Calculated results with some random noise added

1. diamond cubic Si [Fd-3m], Bi on the Si sublattice adjacent to the C_i defect: approximate HSE06 (remark: the host may rearrange around Bi_Si–C_i(0)) binding energy in the neutral charge state 0.83 eV
2. rutile SnO2 [P42/mnm], Ga on Sn's site next to Ga on Sn's site: approximate HSE06 (-1/-2) level measured from the valence band maximum 1.64 eV